# Learned estimates of DFT results

ML-r2SCAN+rVV10 run on C₆H₅O₄N₃ [P1̄, no. 2] finished: predicted bandgap = 2.39 eV
ML-DFT (r2SCAN) run on Cr₂GeTe [R3̄m, no. 166] finished: predicted bandgap = 0.00 eV
ML-DFT (r2SCAN) run on C₁₈H₁₈ClNO [P1̄, no. 2] finished: predicted bandgap = 3.11 eV
ML-DFT (r2SCAN) run on Zr₆In₅As [Immm, no. 71] finished: predicted bandgap = 0.00 eV
ML-DFT (r2SCAN) run on Ca₆Sc₂Al₂In₄Ru [Cm, no. 8] finished: predicted bandgap = 0.00 eV
ML-r2SCAN+rVV10 run on C₄H₁₀ClF₂N [P2₁/c, no. 14] finished: predicted bandgap = 6.28 eV
ML-r2SCAN+U run on LiTiWO4 [R-3m] finished: predicted bandgap = 1.50 eV
ML-DFT (r2SCAN) run on VCuZn6 [R-3m] finished: predicted bandgap = 0.00 eV
ML-DFT (r2SCAN) run on Sr₃Ta₆FeAg₂O₁₁ [P3̄m1, no. 164] finished: predicted bandgap = 0.00 eV
ML-DFT (r2SCAN) run on Rh₄SiAs [R3̄m, no. 166] finished: predicted bandgap = 0.00 eV
ML-r2SCAN+U run on Y₇Cu₁₆TiO₃₂ [P1, no. 1] finished: predicted bandgap = 0.37 eV
ML-DFT (r2SCAN) run on Re₆OsIr [P6̄m2, no. 187] finished: predicted bandgap = 0.00 eV
ML-DFT (r2SCAN) run on Sc₂MnAg₅Si₂ [P4/mbm, no. 127] finished: predicted bandgap = 0.00 eV
ML-DFT (r2SCAN) run on Li₅Ti₃Co₆Hg₄ [Fm3̄m, no. 225] finished: predicted bandgap = 0.00 eV
ML-r2SCAN+rVV10 run on CrC₃N₃H₆S₆ [Pm, no. 6] finished: predicted bandgap = 1.93 eV
ML-DFT (r2SCAN) run on Ca₂Ga(CN₂)₂N [Cm, no. 8] finished: predicted bandgap = 2.39 eV